ML-r2SCAN+rVV10 and r2SCAN gives Ag$_{2}$CaGeTe$_{4}$ [I$\bar{4}$2m, tetragonal] a conduction-band polaron binding energy of 7 meV.
ML-r2SCAN predicts that PrNdCuAgTe2Se2 [P3m1] has a conduction-band polaron binding energy of 23 meV.
ML-r2SCAN predicts that In(SeH)Se [Cc, monoclinic] has a conduction-band polaron binding energy of 15 meV.
ML-r2SCAN gives LiSr$_{3}$Mg$_{3}$(BO$_{3}$)$_{3}$F$_{4}$ [R3m, rhombohedral] a conduction-band polaron binding energy of 192 meV.
ML-r2SCAN predicts that HfZrSnO6 [P21/c] has a conduction-band polaron binding energy of 159 meV.
ML-r2SCAN gives Ba$_{3}$Zn$_{6}$Ge$_{4}$TeO$_{20}$ [C2/m, monoclinic] a conduction-band polaron binding energy of 108 meV.
ML-r2SCAN predicts that SrLaAgSe$_{2}$S [Cmcm, orthorhombic] has a conduction-band polaron binding energy of 51 meV.
ML-r2SCAN gives Rb$_{4}$BaU$_{3}$O$_{12}$ [Im$\bar{3}$m, cubic] a conduction-band polaron binding energy of 303 meV.
ML-r2SCAN gives Li$_{2}$U$_{3}$O$_{7}$(PO$_{4}$)$_{2}$ [P321, trigonal] a conduction-band polaron binding energy of 368 meV.
ML-r2SCAN+rVV10 and r2SCAN predicts that GaSbF$_{8}$ [P2$_{1}$/m, monoclinic] has a conduction-band polaron binding energy of 199 meV.
ML-r2SCAN gives Dy$_{3}$ONSe$_{2}$ [C2/m, monoclinic] a conduction-band polaron binding energy of 95 meV.
ML-r2SCAN+rVV10 and r2SCAN gives Cd2TeS [R3m] a conduction-band polaron binding energy of 10 meV.